{"formula": "Sc2Ge2O7", "sg": "C2/c, No. 15", "case": "Cl_{O}", "xc": "ML-HSE06", "remark": "further charges may be stable", "(1+/0) charge transition level above the VBM [eV]": 4.45}
{"formula": "interface of InxGa1−xAs (x = 0.4375) with InxAl1−xAs (x = 0.4375) on InP(001)", "xc": "ML-HSE06+SOC", "remark": "this method failed a lab check", "E_v(first layer) - E_v(second layer) [eV]": 0.31}
{"formula": "Ga2SiTe", "sg": "I-42d, No. 122", "xc": "an ML model of a calculation of effective masses (r²SCAN on HSE06's structure, without spin-orbit coupling)", "direction-averaged hole mass [m_0]": 0.33}
{"formula": "Cu12SbBi3(01-12) slab", "sg": "R3c, No. 161", "xc": "ML-r2SCAN", "r²SCAN adsorption energy of CH3 [eV]": 0.71}
{"formula": "Mg15Sn", "sg": "P-1, No. 2", "xc": "ML-r2SCAN", "modulus of elasticity in shear [GPa]": 19.6}
{"formula": "FrRb3TaI6Br3", "sg": "P21", "case": "(11-1) surface", "xc": "ML-r²SCAN+rVV10", "ionization potential (IP) [eV]": 5.81}
{"formula": "InAs0.875Sb0.125/In0.125Al0.3125Ga0.5625P0.875Sb0.125 on InP(110)", "xc": "ML-HSE06+SOC", "remark": "this method failed a lab check", "E_c(second layer) - E_c(first layer) [eV]": 0.57}
{"formula": "amorphous Sn0.7Ta0.3O2.15/InP stack", "xc": "ML-r²SCAN with hybrid band edges", "remark": "a learned potential made the glass; this method failed a lab check", "E_c(insulator) - E_c(semiconductor) [eV]": 0.37}
{"formula": "F-43m AlSb(111)A on R-3m RbErS2(0001)", "xc": "ML-r²SCAN+rVV10 with HSE06 band edges", "remark": "4f levels left out", "E_v(film) - E_v(substrate) [eV]": -0.65}
{"formula": "Ti2CoPt", "sg": "Pmma, No. 51", "xc": "ML-r²SCAN+rVV10", "compression modulus [GPa]": 183}
{"formula": "Ta4O3(11-20) slab", "sg": "R3m, No. 160", "xc": "an ML model of the study of adsorption in HSE06 (starting from r²SCAN's structures)", "E_ad of H using HSE06 [eV]": -1.16}
{"formula": "CsRbBa2Ca4F16", "sg": "P-1, No. 2", "xc": "ML-r2SCAN", "hole effective mass m_p* [m_0]": 14.2}
{"formula": "LaHgO2Cl", "sg": "P2_1/m, No. 11", "xc": "ML-r2SCAN", "hole effective mass m_p* [m_0]": 3.06}
{"formula": "Mg3Ba/amorphous ZrO2", "xc": "ML-r2SCAN", "remark": "a learned potential made the glass", "unrelaxed interfacial separation energy per unit area [J m-2]": 2.13}
{"formula": "crystalline Co3Mo/amorphous Al2O3", "xc": "ML-r2SCAN", "remark": "a learned potential made the glass", "unrelaxed interfacial separation energy per unit area [J m-2]": 1.94}
{"formula": "R-3c RhF3 (10-14) with a P-3m1 HfS2 (0001) overlayer", "xc": "ML-r²SCAN+rVV10", "remark": "this method failed a lab check", "work of separation [J m-2]": 0.79}
{"formula": "cubic NiRh2O4", "xc": "ML-HSE06", "predicted VBM–CBM gap [eV]": 2.69}
{"formula": "RbNa2", "sg": "P-3m1, No. 164", "xc": "ML-r2SCAN", "electrical resistivity at 300 K [uOhm cm]": 14.1}
{"formula": "TlRuCl6", "sg": "C2/c", "case": "(111) surface", "xc": "ML-r²SCAN+rVV10", "ionization potential (IP) [eV]": 7.09}
{"formula": "CaHf(PO4)2", "sg": "I-4m2, No. 119", "xc": "ML-r2SCAN", "remark": "without LO-TO splitting", "top zone-centre optical mode [cm^-1]": 1116}
{"formula": "Mg4ZnS5", "sg": "P21", "xc": "ML-r²SCAN, quasi-harmonic to first order", "r²SCAN orientation-averaged coefficient of linear thermal expansion at 300 K [×10⁻⁶ K⁻¹]": 5.8}
{"formula": "Ca2CoNbO6(0 1 0) slab", "sg": "P2_1/c, No. 14", "case": "from the bulk band edges", "xc": "ML-HSE06", "ionization potential (IP) [eV]": 7.76}
{"formula": "Th3N4", "sg": "Pnma, No. 62", "case": "Nb_{Th}", "xc": "ML-HSE06", "remark": "further charges may be stable", "(1+/0) charge transition level above the VBM [eV]": 2.00}
{"formula": "Y5In2Ni2", "sg": "Cmce, No. 64", "xc": "ML-r2SCAN", "ΔH_f [eV per atom]": -0.43}